Machine-learning estimates, not calculations

formula, functional, remark, result
Ru(0001)/Ti-ended Ti2AlC(0001) stack, ML-estimated r2SCAN+rVV10, "this method has passed no lab check, and failed one on pairs that react", work of interfacial separation per unit area 5.6 J/m2
orthorhombic Co2Si(100)/tetragonal Ta3B2(100), ML-estimated r2SCAN+rVV10, -, interface separation energy 6.2 J/m2
cubic TaC(100)/tetragonal BaNb4O6(001), ML-estimated r2SCAN+rVV10, -, interface separation energy 1.2 J/m2
Cu(001)/Zr-ended CaZrO3(010) stack, ML-estimated r2SCAN+rVV10, this method failed a lab check: a work of adhesion's change between two substrates, work of interfacial separation per unit area 1.3 J/m2
P-6m2 NbN(10-12) on P-421c Pd4Se(100), ML-estimated r2SCAN+rVV10, -, interface separation energy 4.4 J/m2
tetragonal SrGa4(101)/orthorhombic Y3Ge5(011), ML-estimated r2SCAN+rVV10, -, interface separation energy 1.6 J/m2
monoclinic BiScO3(010)/orthorhombic BaMgF4(010), ML-estimated r2SCAN+rVV10, -, interface separation energy 0.8 J/m2
rhombohedral RbLuS2(10-14)/trigonal Te(10-10), ML-estimated r2SCAN+rVV10, -, interface separation energy 0.4 J/m2
A15 Nb3Au(110)/fcc Pt(111), ML-estimated r2SCAN+rVV10, -, interface separation energy 5.7 J/m2
I4/mcm Mo5Ge3(110) on I-42d SiO2(100), ML-estimated r2SCAN+rVV10, this method failed a lab check: work of separation, interface separation energy 2.5 J/m2
orthorhombic Sr2Nb2O7(010)/cubic RbF(100), ML-estimated r2SCAN+rVV10, -, interface separation energy 0.6 J/m2
hexagonal TaB2(10-11)/hexagonal SrAg5(10-10), ML-estimated r2SCAN+rVV10, -, interface separation energy 1.9 J/m2
hexagonal Ru(10-10)/β-K2SO4(001), ML-estimated r2SCAN+rVV10, this method failed a lab check: work of separation, interface separation energy 0.5 J/m2
P4/nmm InBi(001) on Fm-3m Ac(111), ML-estimated r2SCAN+rVV10, -, interface separation energy 1.5 J/m2
Cmcm V2B3(010) on P63/mmc InGaO3(11-20), ML-estimated r2SCAN+rVV10, this method failed a lab check: work of separation, interface separation energy 3 J/m2
α-Ga(001)/cubic Cu3Au(111), ML-estimated r2SCAN+rVV10, -, interface separation energy 2.3 J/m2
fcc Al(100)/hexagonal NbAu2(10-10), ML-estimated r2SCAN+rVV10, -, interface separation energy 4 J/m2
In(101)/LiYF4(101) stack, ML-estimated r2SCAN+rVV10, this method failed a lab check: a work of adhesion's change between two substrates, work of interfacial separation per unit area 0.3 J/m2
hexagonal LaZn5(10-10)/α-Ti3AlC2(0001), ML-estimated r2SCAN+rVV10, -, interface separation energy 3.5 J/m2
P-31c Ti3O(10-11) on Pbcn V2C(110), ML-estimated r2SCAN+rVV10, -, interface separation energy 4.9 J/m2
zinc-blende ZnTe(110)/cubic CsPbBr3(110), ML-estimated r2SCAN+rVV10, -, interface separation energy 0.3 J/m2
antiperovskite K3OI(100)/cubic NaF(100), ML-estimated r2SCAN+rVV10, -, interface separation energy 0.4 J/m2
orthorhombic Sr3GeO(100)/ferroelectric orthorhombic ZrO2(110), ML-estimated r2SCAN+rVV10, -, interface separation energy 1.7 J/m2
cubic HfRu(100)/trigonal SnS2(0001), ML-estimated r2SCAN+rVV10, this method failed a lab check: work of separation, interface separation energy 4 J/m2
I4/mmm MoSi2(101) on Fddd SrN6(001), ML-estimated r2SCAN+rVV10, this method failed a lab check: work of separation, interface separation energy 0.9 J/m2
hexagonal TaB2(10-11)/orthorhombic CsS(011), ML-estimated r2SCAN+rVV10, this method failed a lab check: work of separation, interface separation energy 0.4 J/m2
B2 YAg(110)/hexagonal Ti5Si3(10-10), ML-estimated r2SCAN+rVV10, -, interface separation energy 2.9 J/m2
tetragonal CuInS2(110)/hexagonal CrSi2(10-10), ML-estimated r2SCAN+rVV10, -, interface separation energy 1.7 J/m2
C2/m TaAs2(20-1) on Pm-3m LaPb3(100), ML-estimated r2SCAN+rVV10, -, interface separation energy 1.9 J/m2
orthorhombic PdSi(011)/rock-salt HoS(100), ML-estimated r2SCAN+rVV10, -, interface separation energy 1.6 J/m2
trigonal SrMg2As2(10-11)/orthorhombic Ba2ZnSb2(110), ML-estimated r2SCAN+rVV10, -, interface separation energy 0.6 J/m2
hexagonal MoSe2(0001)/rhombohedral RbLaO2(10-14), ML-estimated r2SCAN+rVV10, -, interface separation energy 0.4 J/m2